Surrogate-model predictions for possibly hypothetical materials (not first-principles results):

formula; functional; remark; average bond length [angstrom]
amorphous Sn55Hf35Mg10 oxide; ML-r2SCAN+rVV10; a learned potential made the glass; 2.081
melt-quenched amorphous 72.5In2O3·11Ga2O3·16.5GeO2; ML-r2SCAN+rVV10; a learned potential made the glass; 2.107
melt-quenched amorphous Nb21Ge19S60; ML-r2SCAN+rVV10; a learned potential made the glass; 2.334
melt-quenched amorphous B21C79 (ρ = 2.254 g/cm³); ML-r2SCAN+rVV10; a learned potential made the glass; 1.500
melt-quenched amorphous Ti0.63Hf0.37O1.217N0.522; ML-r2SCAN+rVV10; a learned potential made the glass; 2.047
amorphous Ni78Fe17Al5; ML-DFT-r2SCAN; a learned potential made the glass; 2.495
a-Co91Nb7Ta2; ML-DFT-r2SCAN; a learned potential made the glass; 2.546
melt-quenched amorphous Bi33C9N32H26 (ρ = 2.278 g/cm³); ML-r2SCAN+rVV10; a learned potential made the glass; 2.196